About these data: all values are estimated by a machine-learned model of the named method and are neither calculated nor measured. Some random noise has been added.

Going by ML-r2SCAN, the interfacial segregation energy (energy at the preferred interface site, taking the semiconductor interior as zero) for an interface between Pt2Ge and Si(111) containing one Sb atom in place of a host Si atom (remark: an idealized interface) should be -1.27 eV.
The dopant segregation energy (positive if the dopant prefers the semiconductor interior to every interface site) obtained with ML-r2SCAN for the Cl interstitial at the interface that Si(001) forms with Pt5Ga3 (remark: an idealized interface) is about -3.15 eV.
Question: For W at an interstitial site at the junction of SrSi and SiGe(110) (remark: an idealized interface), what is the minimum segregation energy (interface minus semiconductor interior, at the most favourable site) in ML-r2SCAN? Answer: about -1.33 eV.
For one Zn atom in an interstitial position at the plane of contact between PtGe and Si(111) (remark: an idealized interface), the energy of segregation (dopant at the optimal interface site minus dopant in the semiconductor) expected from ML-r2SCAN is -1.8 eV.
The ML-r2SCAN energy of segregation (dopant at the optimal interface site minus dopant in the semiconductor) for a substitutional Sb atom at the interface between amorphous Al2O3 and Si3Ge(001) (remark: an idealized interface; a learned potential made the glass) is -0.6 eV.
Q: What is the ML-r2SCAN interface segregation energy for a substitutional C atom at the junction of amorphous Ta0.7Ga0.3O2.2 and Si(001) (remark: an idealized interface; a learned potential made the glass)? A: about -1.2 eV.
We report the ML-r2SCAN segregation energy (minimum dopant energy over interface sites minus its energy within the semiconductor) for the Na/Si(001) heterointerface hosting Mg on a host lattice site (remark: an idealized interface) as about -1.91 eV.
If you need the segregation energy (dopant energy at the best interface site minus that inside the semiconductor) for Mo at an interstitial site at the boundary between SiGe(001) and a film of OsO2 (remark: an idealized interface), ML-r2SCAN gives -1.5 eV.
The value we adopt for the ML-r2SCAN best-site segregation energy (interface minus semiconductor interior) of the Mg-on-Si substitution in the interfacial region of PtSn/Si(111) (remark: an idealized interface) is -3.6 eV.
In the ML-r2SCAN description of the Co interstitial at the plane of contact between Pd5In3 and Ge(001) (remark: an idealized interface), the segregation energy (negative when the best interface site is more stable than a site inside the semiconductor) is about -1.9 eV.
Within the ML-r2SCAN approximation, the segregation energy per atom (most stable interface position minus a position inside the semiconductor) for Hf at an interstitial site at the interface of Nb4N5 on Si(001) (remark: an idealized interface) takes the value -4.3 eV.
Our ML-r2SCAN estimate of the energy of segregation (dopant at the optimal interface site minus dopant in the semiconductor) for substitutional C at the junction of Cr and SiGe(001) (remark: an idealized interface) is about -1.50 eV.
